Predictions of a model fitted to DFT for materials that may not exist.

| Crystal | Space group | System | Functional | Result |
|---|---|---|---|---|
| cubic PbSi3O4F6 | No. 225 | at 300 K | ML-r2SCAN | median speed of heat-carrying phonons 2.4 km/s |
| tetragonal Ce2N2Te | No. 139 | at 300 K | ML-r2SCAN | median mean free path (MFP) of heat-conducting phonons 17 nm |